Values estimated by a neural network for known or invented materials (not first-principles results):

compound	method	remark	CBO (insulator minus the semiconductor) [eV]
InAs covered by Si$_{0.9}$Sc$_{0.1}$O$_{1.95}$	ML-r2SCAN with hybrid band edges	a learned potential made the glass; this method failed a lab check	5.1
GaN covered by Ti$_{0.7}$P$_{0.3}$O$_{2.15}$	ML-r2SCAN with hybrid band edges	a learned potential made the glass; this method failed a lab check	1.2
SiGe covered by Ta$_{0.7}$Sc$_{0.3}$O$_{2.2}$	ML-r2SCAN with hybrid band edges	a learned potential made the glass; this method failed a lab check	1.3
4H-SiC covered by Dy$_{0.6}$Ti$_{0.4}$O$_{1.7}$	ML-r2SCAN with hybrid band edges	a learned potential made the glass; this method failed a lab check; 4f levels left out	-0.1
1L-WSe$_{2}$ covered by Ta$_{0.6}$Ba$_{0.4}$O$_{1.9}$	ML-r2SCAN with hybrid band edges	a learned potential made the glass; this method failed a lab check	2.1
InGaP$_{2}$ covered by Zn$_{0.7}$La$_{0.3}$O$_{0.84}$N$_{0.21}$	ML-r2SCAN with hybrid band edges	a learned potential made the glass; this method failed a lab check	0.3
GaN covered by Tb$_{0.7}$Ba$_{0.3}$O$_{0.98}$N$_{0.25}$	ML-r2SCAN with hybrid band edges	a learned potential made the glass; this method failed a lab check; 4f levels left out	0.8
1L-WS$_{2}$ covered by B$_{0.7}$Al$_{0.3}$O$_{1.5}$	ML-r2SCAN with hybrid band edges	a learned potential made the glass; this method failed a lab check	2.8
amorphous Al0.9Be0.1O1.45 on GaN	ML-r2SCAN with hybrid band edges	a learned potential made the glass; this method failed a lab check	2.6
GaN covered by Sr$_{0.8}$Al$_{0.2}$O$_{0.8}$N$_{0.2}$	ML-r2SCAN with hybrid band edges	a learned potential made the glass; this method failed a lab check	0.6
amorphous N0.8Si0.2O2.4 on monolayer WSe2	ML-r2SCAN with hybrid band edges	a learned potential made the glass; this method failed a lab check	0.8
GaN covered by Si$_{0.8}$Al$_{0.2}$Te$_{0.76}$N$_{0.76}$	ML-r2SCAN with hybrid band edges	a learned potential made the glass; this method failed a lab check	1.6
GaN covered by Ti$_{0.6}$Hf$_{0.4}$O$_{1.71}$N$_{0.19}$	ML-r2SCAN with hybrid band edges	a learned potential made the glass; this method failed a lab check	0.7
amorphous Sn0.9Nb0.1O2.05 on GaN	ML-r2SCAN with hybrid band edges	a learned potential made the glass; this method failed a lab check	-0.9
GaN covered by Tb$_{0.7}$Lu$_{0.3}$O$_{0.91}$N$_{0.39}$	ML-r2SCAN with hybrid band edges	a learned potential made the glass; this method failed a lab check; 4f levels left out	0.8
InAlAs$_{2}$ covered by Si$_{0.6}$Ti$_{0.4}$O$_{1.71}$N$_{0.19}$	ML-r2SCAN with hybrid band edges	a learned potential made the glass; this method failed a lab check	1.3
amorphous Dy0.8Al0.2O1.5 on InP	ML-r2SCAN with hybrid band edges	a learned potential made the glass; this method failed a lab check; 4f levels left out	2.5
GaN covered by LaLuO$_{3}$	ML-r2SCAN with hybrid band edges	a learned potential made the glass; this method failed a lab check	1.6
4H-SiC covered by Ca$_{0.7}$Ti$_{0.3}$O$_{1.3}$	ML-r2SCAN with hybrid band edges	a learned potential made the glass; this method failed a lab check	-0.1
amorphous P0.7Si0.3O2.35 on Ge7Sn	ML-r2SCAN with hybrid band edges	a learned potential made the glass; this method failed a lab check	4.6
AlGaAs$_{2}$ covered by Ge$_{2}$In$_{2}$O$_{7}$	ML-r2SCAN with hybrid band edges	a learned potential made the glass; this method failed a lab check	-1.2
1L-MoS$_{2}$ covered by Ta$_{0.9}$Al$_{0.1}$O$_{2.4}$	ML-r2SCAN with hybrid band edges	a learned potential made the glass; this method failed a lab check	1.2
InAlAs$_{2}$ covered by Ti$_{0.9}$Hf$_{0.1}$O$_{2}$	ML-r2SCAN with hybrid band edges	a learned potential made the glass; this method failed a lab check	0.4
InAs covered by Ge$_{0.9}$Sm$_{0.1}$O$_{1.95}$	ML-r2SCAN with hybrid band edges	a learned potential made the glass; this method failed a lab check; 4f levels left out	2.2